Properties predicted by machine learning for possibly hypothetical materials (not calculations)

Compound; Symmetry; Method; Elastic stiffness C66 [GPa]
V2TiNi4As4; Pm, #6; ML-r²SCAN; 76.1
Ba2LaAl3O7; Pmmm, #47; ML-r²SCAN; 112.9